Estimates, from a fitted model

Each compound, then its ML-estimated forbidden gap [eV]
Mg2As1.28V0.72S7 = 1.92
Ba3Bi(VO4)3 = 2.70
TlNi$_{0.1}$Zr$_{1.9}$S$_4$ = 1.17
Li$_3$Ga$_3$Ge$_7$Se$_{20}$ = 2.49
BeCr$_2$Si$_6$Bi$_8$O$_{28}$ = 3.02
Cd$_{0.6}$Zn$_{2.4}$AgPSe$_6$ = 1.99
Y(LiTe)$_3$ = 1.81
AgGaFe$_4$S$_8$ (F$\bar{4}$3m) = 0.64